B₂AsP (Pmc2₁), Ni(As) defect | ML-r2SCAN with HSE06 band edges (remark: further charges may be stable) | (−1/0) charge transition level above the VBM: 0.53 eV
La₂AgGaSe₅ (Cmc2₁), V(Ag) defect | ML-r2SCAN+rVV10 with HSE06 band edges (remark: further charges may be stable) | (−1/0) charge transition level above the VBM: 0.12 eV
AgCuAl₂Te₄ (I4̄), Ir(Al) defect | ML-r2SCAN+rVV10 with HSE06 band edges (remark: further charges may be stable) | (−1/0) charge transition level above the VBM: 0.96 eV
K₆Be₃Al₂Ge₆P₁₀ (Pnna), V(Ge) defect | ML-r2SCAN+rVV10 with HSE06 band edges (remark: further charges may be stable) | (−1/0) charge transition level above the VBM: 1.04 eV
GaN (P6₃mc), Sn(Ga) defect | ML-r2SCAN with HSE06 band edges (remark: further charges may be stable) | (−1/0) charge transition level above the VBM: 3.34 eV
YB₃O₆ (Ibam), Au(Y) defect | ML-r2SCAN with HSE06 band edges (remark: further charges may be stable) | (−1/0) charge transition level above the VBM: 2.18 eV
Ba₂AuO₃ (Cmcm), Oᵢ defect | ML-hybrid DFT (HSE06) (remark: further charges may be stable) | (−1/0) charge transition level above the VBM: 1.35 eV
BaAl2O(BO3)2 (R32), N on O's site | ML-hybrid DFT (HSE06) (remark: further charges may be stable) | (−1/0) charge transition level above the VBM: 3.11 eV
Ca₂MgO₃ (Pmn2₁), V(O) defect | ML-DD-RSH-CAM (remark: further charges may be stable) | (−1/0) charge transition level above the VBM: 6.50 eV
YAl₃(GdO₃)₄ (R32), Si(Al) defect | ML-hybrid DFT (HSE06) (remark: further charges may be stable) | (−1/0) charge transition level above the VBM: 5.91 eV
CdB₄O₇ (Pmn2₁), Oᵢ defect | ML-DD-RSH-CAM (remark: further charges may be stable) | (−1/0) charge transition level above the VBM: 4.64 eV
Sr₂RhPO₆ (I4/m), Rh(Sr) defect | ML-r2SCAN with HSE06 band edges (remark: further charges may be stable) | (−1/0) charge transition level above the VBM: 1.99 eV
LiAlS₂ (I4̄2d), V(Li) defect | ML-r2SCAN+rVV10 with HSE06 band edges (remark: further charges may be stable) | (−1/0) charge transition level above the VBM: 1.22 eV
Rb9Bi3SbAsO13 (C2/c), interstitial O | ML-hybrid DFT (HSE06) (remark: further charges may be stable) | (−1/0) charge transition level above the VBM: 1.60 eV
BaSr₂Si₃O₉ (P1̄), V(O) defect | ML-r2SCAN with HSE06 band edges (remark: further charges may be stable) | (−1/0) charge transition level above the VBM: 6.26 eV
LaTa₃O₉ (Pnma), W(Ta) defect | ML-DD-RSH-CAM (remark: further charges may be stable) | (−1/0) charge transition level above the VBM: 3.95 eV
MgCO₃ (R3̄c), Sc(Mg) defect | ML-r2SCAN with HSE06 band edges (remark: further charges may be stable) | (−1/0) charge transition level above the VBM: 6.02 eV
B₂TeSe₂ (I4₁md), V(Te) defect | ML-hybrid DFT (HSE06) (remark: further charges may be stable) | (−1/0) charge transition level above the VBM: 1.28 eV
RuTe2 (Pnnm), Sn on Te's site | ML-hybrid DFT (HSE06) (remark: further charges may be stable) | (−1/0) charge transition level above the VBM: 0.12 eV
CaB₄S₇ (Pmn2₁), As(S) defect | ML-hybrid DFT (HSE06) (remark: further charges may be stable) | (−1/0) charge transition level above the VBM: 1.25 eV
Ra₂V₂O₇ (P1̄), Hᵢ defect | ML-DD-RSH-CAM (remark: further charges may be stable) | (−1/0) charge transition level above the VBM: 5.17 eV
CdGeAsP (Cc), Te(Cd) defect | ML-DD-RSH-CAM (remark: further charges may be stable) | (−1/0) charge transition level above the VBM: 1.08 eV
K₂Mg(CO₃)₂ (R3̄m), Li(C) defect | ML-hybrid DFT (HSE06) (remark: further charges may be stable) | (−1/0) charge transition level above the VBM: 1.83 eV
W₃MoS₈ (P6̄m2), V(W) defect | ML-hybrid DFT (HSE06) (remark: further charges may be stable) | (−1/0) charge transition level above the VBM: 0.47 eV